ML estimates for possibly hypothetical materials

Calculations on BaCr(PO<sub>4</sub>)<sub>2</sub> [C2/m] (temperature: 300 K) with ML-r2SCAN+U yield a lattice thermal conductivity without isotope scattering of 3.06 W/m-K.
With ML-r2SCAN+rVV10, we obtain for MgSiAs<sub>2</sub> (magnesium silicon arsenide) [C222] a κ<sub>L</sub> (avg., isotopically pure, 300 K, r2SCAN-BTE) of 16.6 W/m-K.
With ML-r2SCAN+rVV10, we obtain for CuAu3Ga2Al2O8 [P2] a κ<sub>L</sub> (avg., isotopically pure, 300 K, r2SCAN-BTE) of 18.3 W/m-K.
Calculations on Tl<sub>6</sub>WO<sub>12</sub> [R-3] (temperature: 300) with ML-r2SCAN yield a κ<sub>L</sub> (avg., isotopically pure, 300 K, r2SCAN-BTE) of 2.05 W/m-K.
With ML-r2SCAN, we obtain for Rb<sub>4</sub>K<sub>2</sub>CdP<sub>2</sub>Te [R-3m] (temperature: 300 K) a lattice thermal conductivity without isotope scattering of 0.63 W/m-K.
Calculations on HgMo3Se6 [P-6m2] (temperature: 300) with ML-r2SCAN+rVV10 yield a κ<sub>L</sub> (avg., isotopically pure, 300 K, r2SCAN-BTE) of 10.1 W/m-K.
Calculations on SrZn4O8 [C2/m] (at 300 K) with ML-r2SCAN+U yield a lattice thermal conductivity without isotope scattering of 5.5 W/m-K.
With ML-r2SCAN, we obtain for Li<sub>2</sub>MgGeSe<sub>4</sub> [I-42m] (temperature: 300 K) a lattice thermal conductivity without isotope scattering of 7.5 W/m-K.
Calculations on CsSiTe<sub>3</sub> [Cc] with ML-r2SCAN+rVV10 yield a κ<sub>L</sub> (avg., isotopically pure, 300 K, r2SCAN-BTE) of 0.298 W/m-K.
Calculations on VON [P2<sub>1</sub>] with ML-r2SCAN yield a κ<sub>L</sub> (avg., isotopically pure, 300 K, r2SCAN-BTE) of 14.9 W/m-K.
With ML-r2SCAN+rVV10, we obtain for Rb<sub>2</sub>YScZnSe<sub>5</sub> [Cmcm] (temperature: 300 K) a lattice thermal conductivity without isotope scattering of 1.81 W/m-K.
With ML-r2SCAN+U, we obtain for BiLaO<sub>3</sub> [R3c] (temperature: 300 K) a lattice thermal conductivity without isotope scattering of 2.40 W/m-K.
Calculations on Pd2ThSe2 [P-3m1] (temperature: 300) with ML-r2SCAN+rVV10 yield a κ<sub>L</sub> (avg., isotopically pure, 300 K, r2SCAN-BTE) of 1.19 W/m-K.
Calculations on CuMg<sub>4</sub>O<sub>5</sub> [Pa-3] (temperature: 300 K) with ML-r2SCAN yield a lattice thermal conductivity without isotope scattering of 15.5 W/m-K.
Calculations on Rb<sub>5</sub>SnP<sub>3</sub> [P2<sub>1</sub>/c] with ML-r2SCAN yield a κ<sub>L</sub> (avg., isotopically pure, 300 K, r2SCAN-BTE) of 0.38 W/m-K.
Calculations on Ca<sub>9</sub>Al<sub>2</sub>Sb<sub>2</sub>N<sub>6</sub> [P1] (temperature: 300) with ML-r2SCAN yield a κ<sub>L</sub> (avg., isotopically pure, 300 K, r2SCAN-BTE) of 2.63 W/m-K.
With ML-r2SCAN, we obtain for LiY<sub>2</sub>NbO<sub>6</sub> [C2/m] a κ<sub>L</sub> (avg., isotopically pure, 300 K, r2SCAN-BTE) of 3.9 W/m-K.
With ML-r2SCAN, we obtain for Ba<sub>3</sub>MgTaNbO<sub>9</sub> [P3m1] (temperature: 300 K) a lattice thermal conductivity without isotope scattering of 5.1 W/m-K.
Calculations on Li<sub>2</sub>UO<sub>4</sub> (lithium uranate) [Pnma] (temperature: 300) with ML-r2SCAN yield a κ<sub>L</sub> (avg., isotopically pure, 300 K, r2SCAN-BTE) of 2.98 W/m-K.
Calculations on NaLu<sub>12</sub>PaO<sub>18</sub> [Cc] (temperature: 300 K) with ML-r2SCAN+U yield a lattice thermal conductivity without isotope scattering of 5.0 W/m-K.
With ML-r2SCAN, we obtain for BaTi(BO<sub>3</sub>)<sub>2</sub> (barium titanium borate) [R-3] (temperature: 300 K) a lattice thermal conductivity without isotope scattering of 2.75 W/m-K.
With ML-r2SCAN, we obtain for Rb<sub>4</sub>LiPu<sub>3</sub>O<sub>12</sub> [Fmm2] (temperature: 300 K) a lattice thermal conductivity without isotope scattering of 1.85 W/m-K.
Calculations on InAlTe3 [Cc] with ML-r2SCAN+rVV10 yield a κ<sub>L</sub> (avg., isotopically pure, 300 K, r2SCAN-BTE) of 2.50 W/m-K.
Calculations on Ca<sub>9</sub>ScNbGe<sub>4</sub>O<sub>21</sub> [P6<sub>3</sub>mc] (temperature: 300 K) with ML-r2SCAN yield a lattice thermal conductivity without isotope scattering of 1.83 W/m-K.
Calculations on Ag<sub>2</sub>Hg<sub>2</sub>SiTeS<sub>4</sub> [P2<sub>1</sub>] (temperature: 300) with ML-r2SCAN yield a κ<sub>L</sub> (avg., isotopically pure, 300 K, r2SCAN-BTE) of 0.265 W/m-K.
Calculations on LiTlZnSe<sub>2</sub> [P3m1] (temperature: 300 K) with ML-r2SCAN yield a lattice thermal conductivity without isotope scattering of 0.98 W/m-K.
With ML-r2SCAN, we obtain for K<sub>4</sub>Te<sub>5</sub>O<sub>17</sub> [P-1] a κ<sub>L</sub> (avg., isotopically pure, 300 K, r2SCAN-BTE) of 1.55 W/m-K.
Calculations on KLi<sub>4</sub>Zr<sub>2</sub>Ag<sub>3</sub>S<sub>8</sub> [C2/m] with ML-r2SCAN yield a κ<sub>L</sub> (avg., isotopically pure, 300 K, r2SCAN-BTE) of 0.92 W/m-K.
Calculations on BaTiTeO<sub>6</sub> [P-31c] (temperature: 300 K) with ML-r2SCAN yield a lattice thermal conductivity without isotope scattering of 4.6 W/m-K.
With ML-r2SCAN, we obtain for MgRu(BO3)2 [R-3] (at 300 K) a lattice thermal conductivity without isotope scattering of 18.2 W/m-K.
With ML-r2SCAN+rVV10, we obtain for Y<sub>2</sub>CF<sub>2</sub> [P-3m1] (temperature: 300 K) a lattice thermal conductivity without isotope scattering of 8.2 W/m-K.
Calculations on ErMgPO [I-4c2] (temperature: 300 K) with ML-r2SCAN yield a lattice thermal conductivity without isotope scattering of 7.3 W/m-K.